A fitted model's guesses for real and hypothetical materials (not calculations).

ML-r²SCAN+rVV10 shifted to the HSE06 gap gives triclinic C10H10GdCl3RuF4N2S2 (P-1) a long-wavelength index of refraction of 1.85.